At the ML-r2SCAN meta-GGA level, a (041)-oriented surface of lithium uranate (Pbam, No. 55) (from the bulk band edges) shows an ionization potential of 6.42 eV.

At the ML-r2SCAN meta-GGA level, a (010)-oriented surface of calcium orthogermanate (Fddd, No. 70) (from the bulk band edges) shows an ionization potential of 6.97 eV.

According to ML-HSE06 hybrid DFT, a (0001)-oriented surface of GePb2S4 (R-3m, No. 166) (from the bulk band edges) has an ionization potential of 6.19 eV.

At the ML-HSE06 hybrid DFT level, a (10-2)-oriented surface of GaMoO4F (P21/c, No. 14) (from the bulk band edges) shows an ionization potential of 9.92 eV.